VO(PO4) (Ama2), (1 1 3) facet, from the bulk band edges by ML-HSE06 hybrid DFT -> ionization energy 9.7 eV
PtCoO2 (0001) on top of Ge (111) by ML-r2SCAN+rVV10 (remark: this method failed a lab check) -> work of separation 4.3 J/m²
LiMg2SbP (I4/mmm) by ML-r2SCAN, quasi-harmonic to first order -> mean linear thermal expansion at 300 K by r2SCAN 18 10⁻⁶/K
La5ScMg6 (Immm) by ML-r2SCAN meta-GGA -> plasma frequency 2.3 eV
SrFeAsO (Pm), (101) surface by ML-r2SCAN meta-GGA -> surface energy 0.8 J/m²
monolayer WSi2N4 on Pb(110) by ML-r2SCAN+rVV10 with HSE06 band edges (remark: this method failed a lab check) -> electron barrier 0.6 eV
Sn3Ag/amorphous ZrO2 by ML-r2SCAN meta-GGA (remark: a learned potential made the glass; this method failed a lab check) -> effective work function 4.2 eV
KBaIrH6 (F-43m), neutral K monovacancy (V_K), potassium chemical potential at its upper limit by ML-r2SCAN meta-GGA -> formation energy 3.3 eV
ordered AlSb0.75As0.25 (P-43m), Ir at the Al position (Ir_Al) by ML-HSE06 hybrid DFT (remark: further charges may be stable) -> transition level above valence band (0/-1) 0.9 eV
Fe (Im-3m), dilute P solute by ML-r2SCAN meta-GGA -> heat of solution from its element -0.6 eV
Sr2Cu9Zn3 (C222), neutral Sr monovacancy (V_Sr), strontium chemical potential at its upper limit by ML-r2SCAN meta-GGA -> formation energy 2.2 eV
YOF (0001) on a LiNbO2 (0001) substrate by ML-r2SCAN+rVV10 with HSE06 band edges -> valence offset (film less substrate) -5.5 eV